Approximate values from a learned model for real and hypothetical materials.

Within ML-r2SCAN with HSE06 band edges, interstitial P in NaZnP [P4/nmm] (in the growth that favours it most) (remark: further charges may be stable) is found to have a defect formation enthalpy with the Fermi energy at midgap of 2.53 eV.
O vacancy in MgZrSb2O8 [Immm] (in the growth that favours it most) was studied in ML-r2SCAN with HSE06 band edges (remark: further charges may be stable), where its defect formation enthalpy with the Fermi energy at midgap equals 0.94 eV.
Al on Ti's site in TiO2 [Pnma] (in the growth that favours it most) was studied in ML-r2SCAN with HSE06 band edges (remark: further charges may be stable), where its defect formation enthalpy with the Fermi energy at midgap equals 0.72 eV.
Within ML-r2SCAN with HSE06 band edges, a sodium-on-potassium antisite in AlNa5KAs3 [C2/m] (growth conditions giving the lowest defect formation energy) (remark: further charges may be stable) is found to have a defect formation enthalpy with the Fermi energy at midgap of 0.01 eV.
An arsenic-site vacancy in Rb2FrAs [P-6m2] (growth conditions giving the lowest defect formation energy) was studied in ML-r2SCAN+rVV10 with HSE06 band edges (remark: further charges may be stable), where its defect formation enthalpy with the Fermi energy at midgap equals 0.09 eV.
Within ML-r2SCAN with HSE06 band edges, Nb on Y's site in BaY2O4 [Pnma] (in the growth that favours it most) (remark: further charges may be stable) is found to have a defect formation enthalpy with the Fermi energy at midgap of -0.81 eV.
An interstitial hydrogen atom in GaCo2V2Sb [I-42d] was studied in an ML model of the study of a defect (r2SCAN+rVV10, against HSE06's band edges) (remark: further charges may be stable), where its formation energy of the defect with the Fermi level at mid-gap, under growth conditions that favour it equals 1.01 eV.
Within ML-r2SCAN with HSE06 band edges, a bismuth interstitial in BiN2F3 [P21/m] (growth conditions giving the lowest defect formation energy) (remark: further charges may be stable) is found to have a defect formation enthalpy with the Fermi energy at midgap of 2.71 eV.
An interstitial arsenic atom in gamma-TaON was studied in an ML model of the study of a defect (r2SCAN, against HSE06's band edges) (remark: further charges may be stable), where its formation energy of the defect with the Fermi level at mid-gap, under growth conditions that favour it equals 0.98 eV.
Lanthanum-site zirconium in Ta3LaO9 [Pnma] (growth conditions giving the lowest defect formation energy) was studied in ML-r2SCAN with HSE06 band edges (remark: further charges may be stable), where its defect formation enthalpy with the Fermi energy at midgap equals -0.01 eV.
Zinc-site aluminum in Zn2Li3CsO4 [Pbcn] (growth conditions giving the lowest defect formation energy) was studied in ML-r2SCAN with HSE06 band edges (remark: further charges may be stable), where its defect formation enthalpy with the Fermi energy at midgap equals -0.07 eV.
An interstitial silicon atom in CuYGeSe3 [Cmcm] was studied in an ML model of the study of a defect (r2SCAN, against HSE06's band edges) (remark: further charges may be stable), where its formation energy of the defect with the Fermi level at mid-gap, under growth conditions that favour it equals 2.45 eV.
Within ML-r2SCAN with HSE06 band edges, lanthanum-site magnesium in Cu2La2O2TeS [P4mm] (growth conditions giving the lowest defect formation energy) (remark: further charges may be stable) is found to have a defect formation enthalpy with the Fermi energy at midgap of 0.27 eV.
Antimony-site technetium in YPb2SbO6 [C2/c] was studied in an ML model of the study of a defect (r2SCAN, against HSE06's band edges) (remark: further charges may be stable), where its formation energy of the defect with the Fermi level at mid-gap, under growth conditions that favour it equals 0.44 eV.
Within ML-r2SCAN+rVV10 with HSE06 band edges, an interstitial gold atom in CdHgSeS [R3m] (growth conditions giving the lowest defect formation energy) (remark: further charges may be stable) is found to have a defect formation enthalpy with the Fermi energy at midgap of 0.76 eV.
Si vacancy in Si3Au3C4S3N9 [Pccn] (in the growth that favours it most) was studied in ML-r2SCAN with HSE06 band edges (remark: further charges may be stable), where its defect formation enthalpy with the Fermi energy at midgap equals 4.32 eV.
Aluminum-site magnesium in Al2Ca3P4 [C2/c] (growth conditions giving the lowest defect formation energy) was studied in ML-r2SCAN with HSE06 band edges (remark: further charges may be stable), where its defect formation enthalpy with the Fermi energy at midgap equals 0.24 eV.
Within an ML model of the study of a defect (r2SCAN, against HSE06's band edges), oxygen-site fluorine in MgSr3As6O18I2 [P3] (remark: further charges may be stable) is found to have a formation energy of the defect with the Fermi level at mid-gap, under growth conditions that favour it of 1.04 eV.
A phosphorus interstitial in HfVP3O12 [C2221] (growth conditions giving the lowest defect formation energy) was studied in ML-r2SCAN with HSE06 band edges (remark: further charges may be stable), where its defect formation enthalpy with the Fermi energy at midgap equals 0.08 eV.
Within ML-r2SCAN with HSE06 band edges, Ga on Cd's site in K2CdO2 [Pbcn] (in the growth that favours it most) (remark: further charges may be stable) is found to have a defect formation enthalpy with the Fermi energy at midgap of -0.41 eV.
Ho on Ag's site in Ag2PO3F [C2/c] (in the growth that favours it most) was studied in ML-r2SCAN with HSE06 band edges (remark: further charges may be stable), where its defect formation enthalpy with the Fermi energy at midgap equals 2.91 eV.
An interstitial sulfur atom in Cd2Ge2AsP3 [C2] was studied in an ML model of the study of a defect (r2SCAN, against HSE06's band edges) (remark: further charges may be stable), where its formation energy of the defect with the Fermi level at mid-gap, under growth conditions that favour it equals 2.50 eV.
Vanadium-site germanium in V2Ba2O7 [P-1] was studied in an ML model of the study of a defect (r2SCAN, against HSE06's band edges) (remark: further charges may be stable), where its formation energy of the defect with the Fermi level at mid-gap, under growth conditions that favour it equals 0.99 eV.
Within ML-r2SCAN with HSE06 band edges, oxygen-site iodine in MoSrO4 [P21/c] (growth conditions giving the lowest defect formation energy) (remark: further charges may be stable) is found to have a defect formation enthalpy with the Fermi energy at midgap of 1.47 eV.
La on Hg's site in HgNbS3 [Pnma] (in the growth that favours it most) was studied in ML-r2SCAN+rVV10 with HSE06 band edges (remark: further charges may be stable), where its defect formation enthalpy with the Fermi energy at midgap equals 1.08 eV.
Within ML-r2SCAN with HSE06 band edges, lead-site lanthanum in In2PbK2O6 [C2/m] (growth conditions giving the lowest defect formation energy) (remark: further charges may be stable) is found to have a defect formation enthalpy with the Fermi energy at midgap of 2.01 eV.
Within ML-r2SCAN with HSE06 band edges, Ga on Ti's site in PbTi3O7 [P21/m] (in the growth that favours it most) (remark: further charges may be stable) is found to have a defect formation enthalpy with the Fermi energy at midgap of 0.14 eV.
Within ML-r2SCAN with HSE06 band edges, an indium-site vacancy in Ir2AgInS6 [P21/m] (growth conditions giving the lowest defect formation energy) (remark: further charges may be stable) is found to have a defect formation enthalpy with the Fermi energy at midgap of 1.35 eV.
Beryllium-site aluminum in HfBe4N4 [P2/c] was studied in an ML model of the study of a defect (r2SCAN, against HSE06's band edges) (remark: further charges may be stable), where its formation energy of the defect with the Fermi level at mid-gap, under growth conditions that favour it equals 0.09 eV.
Within ML-r2SCAN+rVV10 with HSE06 band edges, selenium-site carbon in SnSrSe2 [Pmn21] (growth conditions giving the lowest defect formation energy) (remark: further charges may be stable) is found to have a defect formation enthalpy with the Fermi energy at midgap of 3.89 eV.
A calcium-site vacancy in CaSiO3 [P21/c] (growth conditions giving the lowest defect formation energy) was studied in ML-r2SCAN with HSE06 band edges (remark: further charges may be stable), where its defect formation enthalpy with the Fermi energy at midgap equals 1.49 eV.
Within ML-r2SCAN with HSE06 band edges, Sc on Ta's site in Sr4RhTaO8 [Cmmm] (in the growth that favours it most) (remark: further charges may be stable) is found to have a defect formation enthalpy with the Fermi energy at midgap of -1.03 eV.